These calculated values have been blurred a little, so none is exact.

For reference, the approximate HSE06 conduction band offset (GaP relative to Si) for the GaP/Si(001) interface is about 0.35 eV.
The approximate r2SCAN+rVV10 with HSE06 band edges result for the valence band offset (BaSrTi₂O₆ relative to Ga₂Se₃) of I4mm BaSrTi2O6(100) [perovskite (110)] on Cc Ga2Se3(010) is -3.06 eV.
Result for the Zn(0001)/1L-HfS₂ contact (remark: this method failed a lab check: a barrier's change between two contacts, against spectra), approximate r2SCAN+rVV10 with HSE06 band edges level, electron Schottky barrier: 0.26 eV.
Within approximate r2SCAN+rVV10 with HSE06 band edges, the valence band offset (WTe₂ relative to GaS) for the GaS/WTe₂ vdW heterojunction (remark: this method failed a lab check: barrier for holes) comes to 2.44 eV.
Note that the approximate r²SCAN E_seg per defect for the N-doped W Σ5(100) twist GB (interstitial site 2) is -3.72 eV.
The short answer is that the approximate HSE06 migration energy barrier Em parallel to the (0 0 1) plane for interstitial Sn (Snᵢ) diffusion in zinc oxide (4+ charge state) (remark: r2SCAN's barrier changed by +0.32 eV from the smaller supercell to the larger, so it may not be converged in the cell's size; In r2SCAN another form that isn't compact lies up to 0.3 eV below the one that the barrier counts from) is about 1.7 eV.
